Estimates, from a fitted model

# ML-estimated refractive index; ML-estimated thermal conductivity [W/(m K)]
NbO$_5$V = 2.2 3.76
rubidium hexachlorotechnetate(IV) = 1.8 0.87
CaCu$_2$In$_2$O$_8$Sr$_2$ = 2.2 2.81
YBaCo$_{2.5}$Fe$_{1.5}$O$_7$ = 2.2 3.33
Cl$_4$Ge$_2$H$_8$Os = 1.8 1.13
Li3Zn4P3H12O19 = 1.6 1.28
CoS$_2$Sn = 3.9 2.68
Ge2CCl2O3 = 1.6 2.42